Machine-learning estimates, not calculations

| Compound | Functional | Remark | Work of separation [J/m²] |
|---|---|---|---|
| Ti$_{2}$GaN(0001)/CaCd$_{2}$P$_{2}$(10$\bar{1}$1) | ML-estimated r²SCAN+rVV10 | this method failed a lab check: work of separation | 2.8 |